{"compound": "C12H14Cl4N2Pt", "space_group": "P-1", "system": "(001) surface", "method": "ML-r2SCAN+rVV10", "surface formation energy [J/m²]": 0.1}
{"compound": "NaTeMoPbO4", "space_group": "#17", "method": "ML-r2SCAN+U", "predicted band gap [eV]": 1.6}
{"compound": "Ba3LaRuO6", "space_group": "#1", "method": "ML-r2SCAN meta-GGA", "formation energy from the elements [eV/atom]": -2.7}
{"compound": "CsK2LuSe3", "space_group": "#12", "method": "ML-HSEsol", "remark": "without LO-TO splitting", "highest optical phonon frequency at Γ [cm⁻¹]": 215}